Neural-network predictions for materials that may not exist (not simulated directly):

[ML-r2SCAN] ZrHgSb (space group P63/mmc, #194), (11-28) face: work function Φ = 4.2 eV
[ML-HSE06] NaPrSnTe3 (space group C2, #5) (remark: 4f levels left out): predicted electronic band gap = 1.5 eV